Machine-learning estimates, not calculations

rutile TiO2, interstitial Fe in charge state 0 by ML-r2SCAN → migration enthalpy 0.77 eV
SiC (F-43m), tin hopping via vacancies, 3C, on Si's site, paired with a vacancy of Si, charge +4 by ML-estimated r2SCAN → migration barrier 6.36 eV
Si (Fd-3m), Ag_Si–V_Si complex in the -1 charge state, diamond-cubic by ML-predicted HSE06 → migration enthalpy 1.73 eV
Cu2O (Pn-3m), interstitially diffusing Sn in the +2 charge state, cuprite by surrogate HSE06 → rate-limiting migration barrier 0.79 eV